Rough figures, taken from calculations and perturbed at random

monoclinic HfO2 (P21/c), one N atom in place of a host O atom in the first coordination shell of the In-on-Hf substitution; approximate HSE06; thermodynamic charge transition level (+4/+3) from the valence band 1.06 eV